cadmium germanium arsenide (110) deposited on cadmium telluride (110) / ML-r2SCAN+rVV10 (remark: this method failed a lab check) / work of separation per unit area: 0.5 J/m²